compound & symmetry & case & functional & remark & result \\
\hline
hafnium zinc oxide Hf$_{3}$Zn$_{3}$O & Fd$\bar{3}$m, No. 227 & neutral vacant Zn site (Va$_\text{Zn}$), under zinc-rich conditions & ML-r2SCAN & - & formation energy 2.04 eV \\
intermetallic CrRh$_{3}$Ga$_{2}$ & Cmmm, No. 65 & - & ML-r2SCAN & - & formation energy -0.58 eV/atom \\
HfS2 & Fd-3m & N on S's site, in the growth that favours it most & ML-r²SCAN with HSE06 band edges & further charges may be stable & formation energy with Fermi level in mid gap 1.42 eV \\
YSi$_{2}$Ge$_{6}$Rh$_{12}$C$_{3}$ & P6/mmm, No. 191 & Rh and Y on each other's sites, charge: 0 & ML-r2SCAN & - & energy to exchange two nearby atoms 3.86 eV \\
La$_{4}$SiN$_{2}$ & Cmcm, No. 63 & - & ML-r²SCAN+rVV10 & - & shear modulus 37.5 GPa \\
Si$_{0.125}$Ge$_{0.875}$/Al$_{0.3125}$Ga$_{0.6875}$As$_{0.75}$Sb$_{0.25}$ interface on Si(001) & - & - & ML-HSE06 + spin-orbit coupling & this method failed a lab check & electron barrier from the first layer into the second 0.07 eV \\
BaSr6SnTe6S2 & Imm2 & - & ML-r²SCAN+rVV10 & - & bulk modulus 38.3 GPa \\
W host with Ta solute at T = 850 K & - & - & ML-r2SCAN & - & free energy of segregation to grain boundaries -0.19 eV \\
Co$_{6}$Fe$_{3}$CrV$_{2}$C$_{9}$ & P4/mmm, No. 123 & - & ML-r2SCAN & - & phonon-limited resistivity at 300 K 40.6 μΩ cm \\
amorphous SiO2/HfO2 with an oxide layer of 75% B and 25% Al & - & - & ML-r2SCAN & a learned potential made the glass; this method failed a lab check; the HfO2 is largely crystalline & threshold shift -0.107 V \\
Tl5PuO6 & P21 & - & ML-r²SCAN+rVV10 & - & mean electron effective mass 4.8 m_e \\
PtTe2I & C2/m & - & ML-r²SCAN+rVV10 & - & plasma frequency 3.89 eV \\
Y2ZrSnSe6 & C2/m & - & ML-r²SCAN+rVV10 & - & formation energy -1.60 eV/atom \\
indium tantalum telluride In$_{3}$TaTe$_{4}$ & Pnma, No. 62 & - & ML-r²SCAN+rVV10 & - & hole mass 0.72 m_e \\
NiRh5S8 & F-43m & (100) surface & ML-r2SCAN & - & surface energy 0.77 J/m2 \\
single-layer SnO/In (101) & - & - & ML-r²SCAN+rVV10 with HSE06 band edges & this method failed a lab check & electron barrier 1.57 eV \\
K3Ca7Sn2H18Ir3 & P21 & temperature: 300 & ML-r2SCAN & - & mean lattice thermal conductivity with one isotope of each element at 300 K by the Boltzmann equation in r2SCAN 1.18 W/(m K) \\
rubidium indium selenide Rb$_{3}$InSe$_{3}$ & C2/m, No. 12 & - & ML-r²SCAN+rVV10 & - & hole mass 4.7 m_e \\
gallium aluminum oxide Ga$_{3}$Al$_{10}$O$_{17}$ & R$\bar{3}$m, No. 166 & - & ML-r2SCAN & - & plasma frequency 1.43 eV \\
intermetallic Zn$_{7}$Au$_{2}$Ga$_{2}$ & C2/m, No. 12 & - & ML-r2SCAN & - & estimated band gap 0.00 eV \\
Al$_{3}$W/amorphous HfO$_{2}$ & - & - & ML-r2SCAN & a learned potential made the glass; this method failed a lab check & effective work function 3.53 eV \\
Pd (001)–AlPO$_{4}$ (10$\bar{1}$2) interface & - & - & ML-r²SCAN+rVV10 with HSE06 band edges & - & electron barrier 3.34 eV \\
C$_{8}$H$_{6}$O$_{5}$Zn & C2/c, No. 15 & - & ML-r²SCAN+rVV10 & - & mean electron effective mass 5.1 m_e \\
AlNiGeRhO$_{6}$ & P2$_{1}$/c, No. 14 & - & ML-r²SCAN+U & - & shear modulus 109 GPa \\
(201)-oriented intermetallic Mo$_{6}$Hg surface & P4/nmm, No. 129 & - & ML-PBEsol & - & work function 4.40 eV \\
LuBiO3 & R3c & - & ML-HSE06 with spin-orbit coupling where it matters, over all directions & - & mean electron effective mass 0.72 m_e \\
Si$_{7}$H$_{9}$ClO$_{4}$S & Cm, No. 8 & - & ML-r²SCAN+rVV10 & - & hole mass 3.23 m_e \\
Sn3PdPt3 & P4/m & Sn and Pd on each other's sites, charge: 0 & ML-r2SCAN & - & energy to exchange two nearby atoms 1.42 eV \\
double-layer Nb$_{3}$SBr$_{7}$ & - & - & ML-r²SCAN+rVV10 & this method failed a lab check & work of separation 0.248 J/m² \\
TaOF$_{2}$Cl & C2/m, No. 12 & - & ML-HSE06 & - & estimated band gap 4.91 eV \\
tungsten cobalt boride W$_{3}$CoB$_{3}$ & Cmcm, No. 63 & (221) surface plane & ML-r2SCAN & - & surface energy 3.21 J/m2 \\
Y$_{2}$GeCl$_{2}$ & R$\bar{3}$m, No. 166 & - & ML-r2SCAN & - & bulk modulus 22.1 GPa \\